Estimates, from a fitted model

Table. ML-estimated band gap [eV].
Ir0.8Hf0.2Br3: 1.9
Hg2.7Sr0.3Te2Cl2: 2.4
LiHgP: 0.63
Co2Te3O12: 2.2
La7Ta6As2Cl3O27: 4.0
Co2F3Cl: 4.8
Mn0.25Ba0.75P: 0.76
La2NCl2.4F0.6 (Ibam, orthorhombic): 4.0
SrCuSeO: 1.0
Sr2TiMn3P4O18: 2.3
K2RuF6: 2.3
La2CrGaO6: 2.9
TbAgS2 (I41md, tetragonal): 2.1
Zn3GeRuN4: 1.8
Cu3AsS3.98O0.02: 1.3
Na0.1Rb0.9DyO2: 5.4
Cd0.55Zn0.45O: 2.9
Co0.8Mn0.2Se: 1.1
MoSe1.27S0.73: 1.7
Au0.8B0.2SO4: 2.5
Ca0.08Zn0.92S: 3.5
Mg4F6O: 10.0
As0.55P0.45: 0.15
Tl2CdGeS4 (Pmn21, orthorhombic): 2.3
Cs1.95Tl0.05SnCl6 (P21/c, monoclinic): 4.3
Nb2O9SrY2: 4.3
Ni2SeWO7 (P21, monoclinic): 3.1
CsYS2: 3.9
Cs0.6K0.4RbAs2Se8: 1.9
Al0.33Ga0.67P: 2.4
MoSe1.77Te0.23: 1.4
Dy2.96Pr0.04Al0.5SiS7: 2.6